Machine-learning estimates for real and hypothetical materials (not simulated directly)

ML-r2SCAN run on Sr2Pd3In2 in C2/m, no. 12 finished: resistivity–mean free path product along the best axis = 14 ×10⁻¹⁶ Ω m²
ML-r2SCAN run on YSc2Au6 in C2/m, no. 12 finished: resistivity–mean free path product along the best axis = 17 ×10⁻¹⁶ Ω m²